Approximate values from a learned model for materials that may not exist (not calculations).

When amorphous 39.2Nb2O5–14.6Ta2O5–24.6TiO2–21.5WO3 (mol%) is calculated with ML-r²SCAN (remark: a learned potential made the glass), the ε_s is 20.8.
We ran ML-r²SCAN on amorphous 23B2O3–39.2MgO–25.7SrO–12.2Nb2O5 (mol%) (remark: a learned potential made the glass) and found that its ε_s is 10.5.